Rough figures, taken from calculations and perturbed at random

With approximate r2SCAN, we obtain for the +1 state of In atom at an interstitial site in BeO (space group P63mc) (wurtzite) a migration barrier (in all three dimensions) of 2.1 eV.

With approximate r2SCAN, we obtain for the +1 state of Fe on interstitial sites in SnO (tetragonal, unpaired electrons: 3) a long-range migration barrier (within the (0 0 1) plane) of 0.56 eV.